| formula | theory | ΔG_seg at grain boundaries [eV] |
|---|---|---|
| La in Ta at 700 K | ML-DFT-r2SCAN | -1.3 |